Y₂Al₉Cu₄Ge₄ (R3) | ML-r²SCAN | normalized volume derivative of the magnetic moment, (V/M)(dM/dV): 0.7
GaPaV₂O₈ (Cmmm) | ML-r²SCAN | normalized volume derivative of the magnetic moment, (V/M)(dM/dV): 0.4
Nd₂GaFe₈Ge₃ (Pnnm) | ML-r²SCAN (remark: 4f moments left out) | normalized volume derivative of the magnetic moment, (V/M)(dM/dV): 0.8
Nb₂Mo₆N₇ (P6₃/mmc) | ML-r²SCAN | normalized volume derivative of the magnetic moment, (V/M)(dM/dV): 5.6
MgMn₂Fe₂O₈ (Amm2) | ML-r²SCAN+U | normalized volume derivative of the magnetic moment, (V/M)(dM/dV): 0.2
Mn₂ZrO₆ (C2/m) | ML-r²SCAN+U | normalized volume derivative of the magnetic moment, (V/M)(dM/dV): 0.5
Y₆IrIn₂ (P6̄2m) | ML-r²SCAN | normalized volume derivative of the magnetic moment, (V/M)(dM/dV): -0.1
Hf₃NiPt₂ (Cmmm) | ML-r²SCAN | normalized volume derivative of the magnetic moment, (V/M)(dM/dV): 3.7